These calculated values have been blurred a little, so none is exact

[approximate HSE06] silicon, Ga occupying one Si site as a nearest neighbour of substitutional Sn on the Si site: fixed-charge binding energy for Ga_Si(-1) + Sn_Si(0) + h⁺ → Ga_Si–Sn_Si(0) = 0.15 eV
[approximate HSE06] baddeleyite-type HfO2, nearest-neighbor pair of a N_i interstitial and an extra, interstitial hydrogen atom (remark: H_i–N_i can rearrange into a lower defect): +4/+3 level relative to the VBM = 0.6 eV
[approximate HSE06] monoclinic ZrO2, nearest-neighbor pair of substitutional Sr on the Zr sublattice and Ge replacing a Zr atom (remark: the host may rearrange around Ge_Zr–Sr_Zr(0); the host may rearrange around Sr_Zr(0)): complex binding energy for total charge 0 = 1.41 eV
[approximate HSE06] alpha-Al2O3, Hf on Al's site next to Mg on Al's site: energy lowering upon pairing, Hf_Al(0) + Mg_Al(-1) → Hf_Al–Mg_Al(-1) = 0.54 eV